Read every value below as a machine-learned estimate of what the stated method would give, not as a calculation or measurement. Some random noise has been added.

Note on an extra Hf atom between lattice sites immediately neighbouring substitutional Na on the Ge site in Ge (remark: all defects neutral): pairwise binding energy with ML-estimated HSE06 is 2.62 eV.
In ML-estimated HSE06, the binding energy (energy released when two neutral defects form a neutral pair) associated with a complex of Cl at an interstitial site and Ga occupying one Si site at nearest-neighbour separation in silicon is 1.2 eV.
Next is the As-on-Ga substitution adjacent to the Ga vacancy in GaP (F-43m), where ML-estimated HSE06 puts the neutral binding energy (referenced to the two isolated neutral defects, positive if pairing is favoured) at 3.01 eV.
Based on ML-estimated r2SCAN, the work of separation (relaxed, with the impurity staying on whichever surface gives the lower energy) for Pt(111) on ZnO(11-20) (wurtzite structure) with a sheet density of 2.3e14 C atoms per cm² where the two meet (remark: not checked against measurements) is estimated at about 1.5 J/m².
